ML estimates (not first-principles results).

When amorphous As–S (29 at.% As and 71 at.% S) is calculated with ML-r2SCAN+D3 (remark: a learned potential made the glass), the formation energy per atom is 0.0 eV per atom.

We ran ML-r2SCAN with HSE06's shift on amorphous scandium aluminum oxide (Sc0.87Al0.13O1.5) (remark: a learned potential made the glass; this method failed a lab check) and found that its estimated E_g (Tauc) is 5.5 eV.

We ran ML-r2SCAN meta-GGA on ZnO(000-1) contacted by Mo3P and found that its interface energy is 0.4 J/m2.

When tetragonal Cd2ZnAs2 in #142 is calculated with ML-r2SCAN+rVV10, the shear modulus G is 24 GPa.